Approximate values from a learned model

According to ML-r²SCAN+rVV10, the ZrTe₂/1L-ZrNCl contact has an ideal work of separation (unrelaxed) of 0.2 J m⁻². According to ML-r²SCAN+rVV10, the Mg(10-10)/1L-MoSSe (S side down) contact has an ideal work of separation (unrelaxed) of 0.7 J m⁻². According to ML-r²SCAN+rVV10, the Ca₂N/1L-WSSe (S side down) contact has an ideal work of separation (unrelaxed) of 1.7 J m⁻². According to ML-r²SCAN+rVV10, the graphite/1L-Bi₂Te₃ contact has an ideal work of separation (unrelaxed) of 0.3 J m⁻².